Estimates, from a fitted model

ML-estimated elastic constant C11 [GPa]
intermetallic VNiPt, 360
YErV2O8, 240
Cs₃N (cesium nitride), 19
intermetallic V₂SnW, 280
Ba3Ga2Ge3O12 [Ia-3d], 170
BaPrFeCuO₅, 250
Cd₂Ge (cadmium germanide), 90
Cs2NaCuCl5, 28
Au0.3Pd0.7, 230
NbC0.0348N0.8352 [Fm-3m], 628
intermetallic V₀.₈Cr₀.₂, 250
gallium(II) oxide [P-6m2], 180
intermetallic TaNbV, 260
Al₀.₂In₁.₈S₃ (aluminum indium sulfide), 90
intermetallic CrCu₂Al, 140
BaNaF₃ (barium sodium fluoride), 100